Estimates, from a fitted model

Meanwhile, the ML-estimated lattice contribution to the thermal conductivity of GeSeS is 1.39 W m⁻¹ K⁻¹.

Meanwhile, the ML-estimated lattice contribution to the thermal conductivity of RuGe0.08Sb2Te0.92 is 0.86 W m⁻¹ K⁻¹.